These calculated values have been blurred a little, so none is exact

4H-SiC, first-neighbour pair formed by the H interstitial and an extra H atom between lattice sites / approximate HSE06 / 0/-2 level relative to the VBM 2.55 eV
α-Al2O3, yttrium at an aluminum site / approximate HSE06 (remark: at or just beyond a band edge in HSE06) / 0/-1 level, VBM-referenced 8.27 eV
wurtzite GaN, Mn at a site normally held by Ga next to the P_N substitutional defect / approximate HSE06 / +2/+1 charge-state transition energy above the VBM 0.62 eV
cubic Y2O3 (Ia-3), vacancy of O next to a vacancy of O / approximate HSE06 / +2/+1 level, VBM-referenced 3.55 eV
zinc-blende GaAs, Ga_As-Ga_As complex / approximate HSE06 / thermodynamic +2/+1 level above the valence band -0.28 eV
monoclinic Ga2O3, Fe replacing a Ga atom next to a S atom occupying an O site / approximate HSE06 (remark: Fe_Ga–S_O(+6) may not be converged; Fe_Ga–S_O(+5) may not be converged; the host may rearrange around Fe_Ga–S_O(+5); the host may rearrange around Fe_Ga–S_O(+6)) / position of the +6/+5 level above the VBM -0.16 eV
monoclinic ZrO2, substitutional germanium on the zirconium sublattice / approximate HSE06 / ε(+1/0) above the valence band maximum 0.87 eV
InGaZnO4 (P2/m), complex of substitutional tin on the indium sublattice and an oxygen interstitial, an ordered alloy / approximate HSE06 (remark: Sn_In–O_i(-1) is lower with its parts further apart) / +1/-1 level relative to the VBM 2.42 eV
hexagonal BN, Si_B substitution / approximate HSE06 / +1/0 ionization level above the VBM 3.17 eV
monoclinic HfO2 (P21/c), first-neighbour pair formed by N at a site normally held by O and the Cu_i defect / approximate HSE06 / transition level above valence band (+2/+1) 1.03 eV
rhombohedral LaAlO3, substitutional fluorine on the oxygen sublattice next to nitrogen on the oxygen site / approximate HSE06 (remark: the host may rearrange around F_O–N_O(+3); the host may rearrange around F_O–N_O(+2)) / transition level above valence band (+3/+2) 1.2 eV
Cu2O (Pn-3m), Cl atom occupying an O site paired with a H interstitial / approximate HSE06 / +1/0 ionization level above the VBM 0.8 eV
α-quartz SiO2, 1NN complex of the Li_i defect with one B atom in place of a host Si atom / approximate HSE06 (remark: the host may rearrange around B_Si–Li_i(-2); some electrons of B_Si–Li_i(-2) may be the host's own; B_Si–Li_i(-2) may not be converged) / 0/-2 thermodynamic level (from VBM) 7.28 eV
zinc-blende BAs, single B vacancy adjacent to substitutional Be on the B site / approximate HSE06 / transition level above valence band (-2/-3) 1.44 eV
MgO (Fm-3m), nearest-neighbor pair of a vacancy on the O site and Al substituting for Mg / approximate HSE06 (remark: at or just beyond a band edge in HSE06) / transition level for +1/0 relative to the VBM 6.46 eV
bixbyite In2O3, one Zn atom in place of a host In atom in the first coordination shell of Zr substituting for In / approximate HSE06 / transition level above valence band (+1/0) 0.85 eV
CaF2 (Fm-3m), one H atom in an interstitial position paired with a single Na atom replacing Ca at nearest-neighbour distance / approximate HSE06 / thermodynamic +1/0 level above the valence band 0.8 eV
w-AlN, Zr-on-Al substitution in the first coordination shell of Ca on the Al sublattice / approximate HSE06 / energy of the 0/-1 transition above the valence band top 4.66 eV
hafnon, HfSiO4, complex of substitutional B on the Si sublattice and Ti replacing a Hf atom / approximate HSE06 / thermodynamic charge transition level (-2/-3) from the valence band 6.88 eV
HfZrO4 (Pc), nearest-neighbor pair of Al on the Hf site and Al at a Hf site, an ordered alloy / approximate HSE06 (remark: the host may rearrange around Al_Hf–Al_Hf(0)) / 0/-2 level relative to the VBM 1.81 eV
anatase TiO2 (I41/amd), Mg on Ti's site next to Mg on Ti's site / approximate HSE06 (remark: the host may rearrange around Mg_Ti–Mg_Ti(0); the host may rearrange around Mg_Ti–Mg_Ti(-1)) / 0/-1 level, VBM-referenced 0.99 eV
alpha-quartz GeO2 (P3121), P on Ge's site next to Y on Ge's site / approximate HSE06 (remark: the host may rearrange around P_Ge–Y_Ge(+2)) / ε(+2/+1) referenced to the valence band edge 0.94 eV
hexagonal La2O3, complex of interstitial oxygen and interstitial oxygen / approximate HSE06 / +2/0 level relative to the VBM 0.94 eV